Surrogate-model predictions

According to ML-DFT-HSE06, Mn on Hf's site next to interstitial O in monoclinic HfO2 [P21/c] has a binding energy of the complex ((Mn_{Hf}-O_{i})[3+] formed from Mn_{Hf}[+] + O_{i}[2+], positive = bound) of -0.11 eV.
According to ML-DFT-HSE06, In on Ge's site next to Na on Ge's site in diamond-cubic Ge [Fd-3m] (remark: shallow levels aren't counted) has a (-/2-) defect level above the top of the valence band of 0.32 eV.
At the ML-estimated DFT-HSE06 level, an oxygen–fluorine defect pair (O_{i}–F_{Si}) in 4H-SiC [P6_3mc, hexagonal] shows a binding energy of the complex (neutral pair from neutral constituents, positive = bound) of 3.75 eV.
According to estimated DFT-HSE06, S on C's site next to interstitial Co in C [Fd-3m] has a binding energy of the complex (Fermi energy at mid-gap, positive = bound) of 0.25 eV.
According to ML-estimated DFT-HSE06, a rhenium–rhenium defect pair (Re_{Ga}–Re_{Ga}) in CuAu-I ordered InGaAs2 (long-range-ordered alloy) has a binding energy of the complex ((Re_{Ga}-Re_{Ga})[0] formed from Re_{Ga}[0] + Re_{Ga}[0], positive = bound) of 0.37 eV.
At the ML-estimated DFT-HSE06 level, a zirconium–fluorine defect pair (Zr_{i}–F_{i}) in HfZrO4 [Pc, monoclinic] (long-range-ordered alloy) shows a binding energy of the complex ((F_{i}-Zr_{i})[-] formed from F_{i}[-] + Zr_{i}[0], positive = bound) of 0.4 eV.
At the ML-DFT-HSE06 level, Li on Ga's site next to Te on N's site in wurtzite GaN [P63mc] shows a binding energy of the complex ((Li_{Ga}-Te_{N})[3+] formed from Li_{Ga}[+] + Te_{N}[2+], positive = bound) of 4.17 eV.
At the estimated DFT-HSE06 level, a chlorine–arsenic defect pair (Cl_{O}–As_{Ti}) in tetragonal SrTiO3 [I4/mcm, tetragonal] shows a binding energy of the complex ((As_{Ti}-Cl_{O})[0] formed from As_{Ti}[-] + Cl_{O}[+], positive = bound) of 0.22 eV.
According to ML-estimated DFT-HSE06, As on Si's site next to B on Zr's site in ZrSiO4 [I41/amd] has a binding energy of the complex (neutral pair from neutral constituents, positive = bound) of 4.99 eV.
At the estimated DFT-HSE06 level, a tantalum–indium defect pair (Ta_{Zr}–In_{Zr}) in baddeleyite (ZrO2) (remark: shallow levels aren't counted) shows a (+/0) defect level above the top of the valence band of 0.4 eV.
At the ML-estimated DFT-r2SCAN level, iron interstitial migration in orthorhombic YF3 [Pnma, orthorhombic] (q=+2) shows a migration barrier of 1.51 eV.
According to surrogate DFT-HSE06, a strontium–gallium defect pair (Sr_{Be}–Ga_{O}) in alpha-BeO (remark: shallow levels aren't counted) has a (2+/+) defect level above the top of the valence band of 2.59 eV.
At the estimated DFT-HSE06 level, a tungsten–sulfur defect pair (W_{Sn}–S_{O}) in cassiterite (SnO2) shows a binding energy of the complex (Fermi energy at the valence band edge, positive = bound) of -2.67 eV.
At the ML-estimated DFT-HSE06 level, a zinc–hafnium defect pair (Zn_{Mo}–Hf_{Mo}) in 2H-MoS2 (remark: shallow levels aren't counted) shows a (2-/3-) defect level above the top of the valence band of 1.13 eV.
At the surrogate DFT-r2SCAN level, silver interstitial migration in θ-Al2O3 [C2/m, monoclinic] (q=+2) shows a migration barrier of 0.37 eV.
At the estimated DFT-HSE06 level, Cd on B's site next to interstitial Fe in h-BN [P63/mmc] shows a binding energy of the complex ((Cd_{B}-Fe_{i})[-] formed from Cd_{B}[-] + Fe_{i}[0], positive = bound) of 0.88 eV.